Properties predicted by machine learning for real and hypothetical materials (not calculations).

We ran ML-r2SCAN+rVV10 on PaHTeBr (P-31m, No. 162) and found that its solar absorptance at zero transmittance is 74.4 %. When CaIr<sub>2</sub>Zn<sub>3</sub> (Cmcm, No. 63) is calculated with ML-r²SCAN, the solar absorptance at zero transmittance is 42.0 %. We ran ML-r²SCAN on Mn<sub>15</sub>In<sub>6</sub>Cu<sub>2</sub>Ir<sub>8</sub> (R-3m, No. 166) and found that its solar absorptance at zero transmittance is 44.5 %. When Cd<sub>2</sub>TiPd<sub>3</sub>Ge<sub>3</sub> (Amm2, No. 38) is calculated with ML-r²SCAN, the solar absorptance at zero transmittance is 42.3 %. We ran ML-r²SCAN on Sc<sub>12</sub>SbAs<sub>5</sub>PSe<sub>5</sub> (C2/m, No. 12) and found that its solar absorptance at zero transmittance is 59.5 %. We ran ML-r2SCAN+rVV10 on BaCu2Zr2 (P4/nmm) and found that its solar absorptance at zero transmittance is 44.9 %. When BaHf<sub>4</sub>Al<sub>6</sub> (P-6m2, No. 187) is calculated with ML-r²SCAN, the solar absorptance at zero transmittance is 42.8 %. We ran ML-r²SCAN on In<sub>12</sub>Pd<sub>6</sub>Se (Im-3, No. 204) and found that its solar absorptance at zero transmittance is 31.6 %. When Fe<sub>2</sub>PdS<sub>4</sub> (Fd-3m, No. 227) is calculated with ML-r²SCAN, the solar absorptance at zero transmittance is 49.8 %. When LaMgHo (P-62m, No. 189) is calculated with ML-r²SCAN, the solar absorptance at zero transmittance is 34.9 %. When Sc<sub>3</sub>Co<sub>4</sub>Pt<sub>2</sub>Mg<sub>2</sub> (Immm, No. 71) is calculated with ML-r²SCAN, the solar absorptance at zero transmittance is 40.2 %. We ran ML-r²SCAN on La6PSe5 (C2/m) and found that its solar absorptance at zero transmittance is 47.7 %.